A fitted model's guesses.

CsKCO3 (Ibca, No. 73)
functional: ML-r2SCAN shifted to the HSE06 gap
photon energy at which the direct absorption coefficient reaches 1 μm⁻¹: 6.9 eV

PbFCl-type GdOCl
functional: ML-r2SCAN shifted to the HSE06 gap
photon energy at which the direct absorption coefficient reaches 1 μm⁻¹: 6.4 eV

LiCoPO4 (Cmcm, No. 63)
functional: ML-r2SCAN+U shifted to the HSE06 gap
photon energy at which the direct absorption coefficient reaches 1 μm⁻¹: 5.0 eV

Y2V3(PO4)6 (P1, No. 1)
functional: ML-r2SCAN+U shifted to the HSE06 gap
photon energy at which the direct absorption coefficient reaches 1 μm⁻¹: 2.0 eV

K3NaIrO4 (C2/c, No. 15)
functional: ML-r2SCAN shifted to the HSE06 gap
photon energy at which the direct absorption coefficient reaches 1 μm⁻¹: 2.6 eV

TlBaBr3 (Cmcm)
functional: ML-r2SCAN+rVV10 shifted to the HSE06 gap
photon energy at which the direct absorption coefficient reaches 1 μm⁻¹: 4.6 eV

Te14H15N3O4 (P-1, No. 2)
functional: ML-r2SCAN+rVV10 shifted to the HSE06 gap
photon energy at which the direct absorption coefficient reaches 1 μm⁻¹: 1.4 eV

C3H9NO3S (P212121, No. 19)
functional: ML-r2SCAN+rVV10 shifted to the HSE06 gap
photon energy at which the direct absorption coefficient reaches 1 μm⁻¹: 7.9 eV